Crystal & Symmetry & Case & Method & Remark & Result \\
\hline
HfMn6Sn6 & P6/mmm & neutral Hf vacancy, Hf-rich & ML-DFT (r2SCAN) & - & formation energy 1.73 eV \\
SrHfO$_{3}$/Ba$_{0.5}$Ca$_{0.5}$Zr$_{0.25}$Hf$_{0.75}$O$_{3}$ heterostructure, coherently strained to (001)-oriented BiInO$_{3}$ & - & - & an ML model of a dielectric-dependent hybrid + SOC & this method failed a lab check & hole barrier from the first layer into the second 0.02 eV \\
Pb3P2O8 & R-3m & (0001) surface, from the bulk band edges & ML-hybrid DFT (HSE06) & - & ionization energy 5.87 eV \\
Ga$_{2}$AsP (110) with a La$_{3}$Sn$_{7}$ overlayer & - & - & ML-DFT (r2SCAN) & - & interface energy 0.21 J/m² \\
K2Li2B2S5 & Cmcm & - & ML-DFT (r2SCAN) & - & electronic permittivity 3.30 \\
Pm-3m TmAu(100) on C2/c Ta2O5(100) & - & - & ML-r2SCAN+rVV10 & this method failed a lab check & work of separation 3.05 J/m² \\
GaAs (100) with a PtIn$_{2}$ overlayer & - & - & ML-r2SCAN with HSE06 band edges & this method failed a lab check & electron barrier 0.78 eV \\
trigonal cesium cobalt telluride (CsCo$_{2}$Te$_{3}$) & #164 & - & ML-r2SCAN+rVV10 & - & formation energy -0.34 eV/atom \\
orthorhombic tantalum manganese gallium selenide (Ta$_{2}$Mn$_{3}$Ga$_{2}$Se$_{9}$) & #51 & - & ML-rev-vdW-DF2 & - & predicted band gap 0.00 eV \\
monoclinic Ni-In-Al compound Ni$_{8}$InAl$_{2}$ & #12 & - & ML-DFT (r2SCAN) & - & predicted band gap 0.00 eV \\
monolayer MoS2 on Td-WTe2 & - & - & ML-r2SCAN+rVV10 with HSE06 band edges & this method failed a lab check & electron barrier 0.52 eV \\
4H-SiC (0001) with an In overlayer & - & - & ML-r2SCAN with HSE06 band edges & this method failed a lab check & electron barrier 1.26 eV \\
BiCoO3 & Pnma & - & ML-DFT (r2SCAN) & - & mean linear thermal expansion at 300 K 11.3 ppm/K \\
orthorhombic Ni$_{3}$Ta$_{8}$Zr$_{4}$MgO$_{32}$ & #71 & - & ML-r2SCAN+U & without LO-TO splitting & highest zone-center phonon frequency 889 cm-1 \\
cubic Sc-Pt-In compound Sc$_{12}$Pt$_{6}$In & #204 & - & ML-DFT (r2SCAN) & - & plasma frequency 1.56 eV \\
TlGaH4 & P42/nmc & - & ML-r2SCAN0 & - & formation energy 0.03 eV/atom \\